Estimates from a network trained on simulations (not simulated directly)

compound	space group	case	functional	remark	result
C$_{10}$H$_{12}$N$_4$OS	No. 2	-	ML-r2SCAN+rVV10	-	bulk modulus 13.2 GPa
PdCo$_4$Ta	No. 216	(331) slab	ML-GGA-PBEsol	-	surface energy 2.90 J/m²
AlSr$_2$SbS$_5$	No. 36	Sr$_{\mathrm{S}}$	ML-DD-RSH-CAM	further charges may be stable	transition level above valence band (+1/0) 1.90 eV
MnLa$_3$O$_7$	No. 63	-	ML-HSE	-	predicted band gap 0.00 eV
BeCdSe$_2$	No. 122	Be$_{\mathrm{i}}$	ML-r2SCAN+rVV10 with HSE06 band edges	further charges may be stable	transition level above valence band (0/-1) 2.77 eV
CuY$_3$SiS$_7$	No. 173	V$_{\mathrm{Cu}}$ migration, ion charge: 1, path: the easiest	ML-r2SCAN on a learned potential's paths	-	migration barrier 0.69 eV
MnO	Immm	(107) surface	ML-GGA-PBEsol	-	surface energy 0.90 J/m²
Ru2Ta3O10	P21/c	-	ML-r²SCAN	-	energy of formation -2.42 eV per atom
Pd(001) coating on Bi$_2$O$_3$(010)	-	-	ML-r2SCAN+rVV10	this method failed a lab check	work of separation 1.11 J/m²
Fe$_3$O$_7$P	No. 160	at 300 K	ML-r2SCAN+U	-	isotopically pure lattice thermal conductivity 4.3 W/(m K)
P10H14N2Ga4S	P-1	-	ML-r2SCAN+rVV10	-	mean electron mass 1.51 electron masses
amorphous Zr$_{22}$Ge$_{29}$Sb$_{49}$	-	-	ML-r2SCAN+rVV10	a learned potential made the glass	Young's modulus 58 GPa
Sr$_{10}$P$_2$Se$_7$	No. 58	neutral V$_{\mathrm{Se}}$, Se-rich	ML-r²SCAN	-	defect formation energy 5.01 eV
FeBaO$_4$	No. 15	neutral V$_{\mathrm{Fe}}$, Fe-rich	ML-r²SCAN	-	defect formation energy 6.87 eV
GaNi$_3$Ca$_4$	No. 25	(100) slab	ML-r²SCAN	-	surface energy 0.67 J/m²
Ir$_2$ZrLa	No. 123	(100) slab	ML-r²SCAN	-	work function 3.61 eV
AgMg$_2$Sc	No. 63	-	ML-r²SCAN	-	bulk modulus 60 GPa
SnCdCs$_2$Se$_4$	No. 70	temperature: 300	ML-r2SCAN+rVV10	-	mean lattice thermal conductivity with one isotope of each element at 300 K by the Boltzmann equation in r2SCAN 0.37 W/(m K)
amorphous 40.2Bi$_2$O$_3$-18.8Nb$_2$O$_5$-29.1TiO$_2$-12Al$_2$O$_3$ (mol%)	-	-	ML-r2SCAN+rVV10	a learned potential made the glass	Young's modulus 69 GPa
AlN	F-43m	Al migration by the interstitial mechanism, charge: 3, path: the easiest	ML-r2SCAN on a learned potential's paths	-	migration barrier 2.60 eV
BL ZrSeS	-	-	ML-r2SCAN+rVV10	this method failed a lab check	work of separation 0.278 J/m²
C20H44N4CuO4P2Cl4	P-1	-	ML-r2SCAN+rVV10	-	predicted band gap 1.48 eV
W$_3$Ta$_3$Mg$_6$Ca$_3$N$_{17}$	No. 2	-	ML-rev-vdW-DF2	-	predicted band gap 2.00 eV
TaAu$_3$Te$_4$	No. 215	-	ML-HSE	-	predicted band gap 1.63 eV